Surrogate-model predictions

We ran estimated HSE06 hybrid DFT on Cr migration by the interstitial mechanism in InP [F-43m] (zinc-blende, charge +3) and found that its migration barrier is 1.51 eV.